Estimates for ideal, clean interfaces

formula	theory	remark	work of separation [J/m²]
ThSe(100) on top of RbCl(100)	ML-r2SCAN+rVV10	this method failed a lab check: work of separation	0.2
Cmcm TaB(001) on R-3m RbTmS2(10-14)	ML-r2SCAN+rVV10	this method failed a lab check: work of separation	1.4
Ca2GeO4(100) on top of B(11-20)	ML-r2SCAN+rVV10	-	3
IrO2(100) on top of TaB(010)	ML-r2SCAN+rVV10	-	5.8
ZrTe3(001) on top of AlAsO4(01-12)	ML-r2SCAN+rVV10	this method failed a lab check: work of separation	0.4
Yb(110) on top of CuGaS2(110)	ML-r2SCAN+rVV10	this method failed a lab check: work of separation	2.1
NiSb(10-11) on top of TiSi2(111) (Fddd)	ML-r2SCAN+rVV10	-	2.6
Ti2O3(0001) on top of RuAl(100)	ML-r2SCAN+rVV10	-	3.6